Properties predicted by machine learning for possibly hypothetical materials (not first-principles results)

amorphous Al0.6Ge0.4O1.7/4H-SiC heterojunction by ML-r2SCAN with hybrid band edges (remark: a learned potential made the glass; this method failed a lab check) → CBO (barrier for electrons) 0.40 eV
amorphous La0.6Sr0.4O1.3/GaN heterojunction by ML-r2SCAN with hybrid band edges (remark: a learned potential made the glass; this method failed a lab check) → CBO (barrier for electrons) 1.43 eV
amorphous Ba2Ga2O5 on GaN by ML-r2SCAN with hybrid band edges (remark: a learned potential made the glass; this method failed a lab check) → CBO (barrier for electrons) 1.18 eV
amorphous Ga0.7Zr0.3O1.65 on 4H-SiC by ML-r2SCAN with hybrid band edges (remark: a learned potential made the glass; this method failed a lab check) → CBO (barrier for electrons) -0.29 eV
amorphous Pr0.6Ca0.4O0.95N0.24/4H-SiC heterojunction by ML-r2SCAN with hybrid band edges (remark: a learned potential made the glass; this method failed a lab check; 4f levels left out) → CBO (barrier for electrons) -0.63 eV
amorphous DyTaO4/GaN heterojunction by ML-r2SCAN with hybrid band edges (remark: a learned potential made the glass; this method failed a lab check; 4f levels left out) → CBO (barrier for electrons) 1.61 eV
amorphous Hf0.8Zr0.2O1.22N0.52/1L-MoTe2 heterojunction by ML-r2SCAN with hybrid band edges (remark: a learned potential made the glass; this method failed a lab check) → CBO (barrier for electrons) 1.32 eV
amorphous Ge0.5Nb0.5O1.93N0.21/InGaAs2 heterojunction by ML-r2SCAN with hybrid band edges (remark: a learned potential made the glass; this method failed a lab check) → CBO (barrier for electrons) 1.70 eV
amorphous Be0.9Er0.1O1.05/4H-SiC heterojunction by ML-r2SCAN with hybrid band edges (remark: a learned potential made the glass; this method failed a lab check; 4f levels left out) → CBO (barrier for electrons) 1.72 eV
amorphous La0.8Sc0.2O1.5 on monolayer WS2 by ML-r2SCAN with hybrid band edges (remark: a learned potential made the glass; this method failed a lab check) → CBO (barrier for electrons) 3.43 eV
amorphous Zn0.8Al0.2O1.1/GaN heterojunction by ML-r2SCAN with hybrid band edges (remark: a learned potential made the glass; this method failed a lab check) → CBO (barrier for electrons) -0.03 eV
amorphous Ta0.6Ti0.4Te1.97N0.22 on GaN by ML-r2SCAN with hybrid band edges (remark: a learned potential made the glass; this method failed a lab check) → CBO (barrier for electrons) 0.82 eV
amorphous Si0.9Ac0.1O1.95 on GaN by ML-r2SCAN with hybrid band edges (remark: a learned potential made the glass; this method failed a lab check) → CBO (barrier for electrons) 3.66 eV
amorphous PO1.82N0.45/4H-SiC heterojunction by ML-r2SCAN with hybrid band edges (remark: a learned potential made the glass; this method failed a lab check) → CBO (barrier for electrons) 4.15 eV
amorphous Sr0.9Si0.1O1.1/1L-MoTe2 heterojunction by ML-r2SCAN with hybrid band edges (remark: a learned potential made the glass; this method failed a lab check) → CBO (barrier for electrons) 2.69 eV
amorphous Be2Lu2O5/GaN heterojunction by ML-r2SCAN with hybrid band edges (remark: a learned potential made the glass; this method failed a lab check) → CBO (barrier for electrons) 1.94 eV
amorphous Al2Hf2O7/InSb heterojunction by ML-r2SCAN with hybrid band edges, after melting in r2SCAN (remark: this method failed a lab check) → CBO (barrier for electrons) 3.45 eV
amorphous Mg0.7Ta0.3O1.45/4H-SiC heterojunction by ML-r2SCAN with hybrid band edges (remark: a learned potential made the glass; this method failed a lab check) → CBO (barrier for electrons) 0.51 eV
amorphous DyInO3/4H-SiC heterojunction by ML-r2SCAN with hybrid band edges (remark: a learned potential made the glass; this method failed a lab check; 4f levels left out) → CBO (barrier for electrons) -1.44 eV
amorphous Al0.5Dy0.5O0.91N0.39 on GaN by ML-r2SCAN with hybrid band edges (remark: a learned potential made the glass; this method failed a lab check; 4f levels left out) → CBO (barrier for electrons) 1.37 eV
amorphous TaO1.52N0.65/Ge heterojunction by ML-r2SCAN with hybrid band edges (remark: a learned potential made the glass; this method failed a lab check) → CBO (barrier for electrons) 1.10 eV
amorphous Ta0.8Si0.2O2.4/1L-MoTe2 heterojunction by ML-r2SCAN with hybrid band edges (remark: a learned potential made the glass; this method failed a lab check) → CBO (barrier for electrons) 0.48 eV
amorphous Ti0.6Sc0.4O1.8/Ga2AsP heterojunction by ML-r2SCAN with hybrid band edges (remark: a learned potential made the glass; this method failed a lab check) → CBO (barrier for electrons) 0.51 eV
amorphous HfO2/Si3Ge heterojunction by ML-r2SCAN with hybrid band edges (remark: a learned potential made the glass; this method failed a lab check) → CBO (barrier for electrons) 1.83 eV